Properties predicted by machine learning for known or invented materials (not first-principles results)

At the ML-r²SCAN level, aluminum silicon oxynitride glass (Al0.61Si0.39O0.727N0.645) (remark: a learned potential made the glass) shows a DC dielectric constant of 8.6.

At the ML-r²SCAN level, Ga–Ge–Se glass (44 at.% Ga, 31 at.% Ge and 25 at.% Se) (remark: a learned potential made the glass) shows a DC dielectric constant of 18.2.

At the ML-r²SCAN level, amorphous Hf83Ti11Ta6 oxide (remark: a learned potential made the glass) shows a DC dielectric constant of 20.0.

At the ML-r²SCAN level, amorphous Bi63Ta20Al17 oxide (remark: a learned potential made the glass) shows a DC dielectric constant of 23.5.

According to ML-r²SCAN, Zr–Ge–Se–S glass (7 at.% Zr, 16 at.% Ge, 71 at.% Se and 6 at.% S) (remark: a learned potential made the glass) has a DC dielectric constant of 8.8.

According to ML-r²SCAN, amorphous Sr45Ti48H7 at 2.860 g/cm³ (remark: a learned potential made the glass) has a DC dielectric constant of 15.2.

At the ML-r²SCAN level, amorphous In60Al25Ga9Zn6 oxide (remark: a learned potential made the glass) shows a DC dielectric constant of 13.7.

According to ML-r²SCAN, amorphous Si86Ti14 oxide (remark: a learned potential made the glass) has a DC dielectric constant of 4.53.

At the ML-r²SCAN level, Si–Se–S glass (39 at.% Si, 31 at.% Se and 30 at.% S) (remark: a learned potential made the glass) shows a DC dielectric constant of 5.72.

At the ML-r²SCAN level, P0.72B0.28Ox glass (remark: a learned potential made the glass) shows a DC dielectric constant of 4.73.

At the ML-r²SCAN level, yttrium aluminum oxynitride glass (Y0.56Al0.44O0.358N0.761) (remark: a learned potential made the glass) shows a DC dielectric constant of 17.3.

At the ML-r²SCAN level, Ti0.48W0.38Sn0.14Ox glass (remark: a learned potential made the glass) shows a DC dielectric constant of 16.8.

According to ML-r²SCAN, TeLaOx glass (Te:La = 90:10) (remark: a learned potential made the glass) has a DC dielectric constant of 22.4.

At the ML-r²SCAN level, La0.64Nb0.36Ox glass (remark: a learned potential made the glass) shows a DC dielectric constant of 23.6.

According to ML-r²SCAN, Ge–P–Se–S glass (9 at.% Ge, 6 at.% P, 64 at.% Se and 21 at.% S) (remark: a learned potential made the glass) has a DC dielectric constant of 7.28.

At the ML-r²SCAN level, amorphous Ge36As34Se30 (remark: a learned potential made the glass) shows a DC dielectric constant of 17.6.

At the ML-r²SCAN level, Al0.31Si0.29Mg0.25K0.15Ox glass (remark: a learned potential made the glass) shows a DC dielectric constant of 6.94.

At the ML-r²SCAN level, Si0.6Lu0.4Ox glass (remark: a learned potential made the glass) shows a DC dielectric constant of 7.8.

According to ML-r²SCAN, amorphous SiAlBON (21.2 at.% Si, 13.5 at.% Al, 3.8 at.% B, 48 at.% O and 13.5 at.% N) (remark: a learned potential made the glass) has a DC dielectric constant of 6.05.

According to ML-r²SCAN, amorphous Ta63Ga26Nb11 oxide (remark: a learned potential made the glass) has a DC dielectric constant of 15.9.

According to ML-r²SCAN, Zr0.37La0.3Al0.24Si0.09Ox glass (remark: a learned potential made the glass) has a DC dielectric constant of 18.7.

According to ML-r²SCAN, Zn0.63W0.2Zr0.17Ox glass (remark: a learned potential made the glass) has a DC dielectric constant of 15.7.

According to ML-r²SCAN, amorphous As15Ga3Te82 (remark: a learned potential made the glass) has a DC dielectric constant of 33.3.

At the ML-r²SCAN level, WGeHfOx glass (W:Ge:Hf = 81:12:7) (remark: a learned potential made the glass) shows a DC dielectric constant of 10.3.

At the ML-r²SCAN level, Ge–Si–Se–S glass (16 at.% Ge, 30 at.% Si, 18 at.% Se and 36 at.% S) (remark: a learned potential made the glass) shows a DC dielectric constant of 7.9.

At the ML-r²SCAN level, amorphous B55Ge42Al3 oxide (remark: a learned potential made the glass) shows a DC dielectric constant of 4.47.

According to ML-r²SCAN, Al0.69Ti0.23Sr0.08Ox glass (remark: a learned potential made the glass) has a DC dielectric constant of 12.1.

At the ML-r²SCAN level, LaZrOx glass (La:Zr = 86:14) (remark: a learned potential made the glass) shows a DC dielectric constant of 26.6.

According to ML-r²SCAN, amorphous O42Si51B7 at 2.400 g/cm³ (remark: a learned potential made the glass) has a DC dielectric constant of 10.2.

At the ML-r²SCAN level, In–Ge–As–Se glass (10 at.% In, 18 at.% Ge, 42 at.% As and 30 at.% Se) (remark: a learned potential made the glass) shows a DC dielectric constant of 17.1.

At the ML-r²SCAN level, zirconium silicon yttrium oxynitride glass (Zr0.44Si0.31Y0.25O0.768N0.738) (remark: a learned potential made the glass) shows a DC dielectric constant of 20.1.

According to ML-r²SCAN, Ti0.48Si0.35Y0.17Ox glass (remark: a learned potential made the glass) has a DC dielectric constant of 14.3.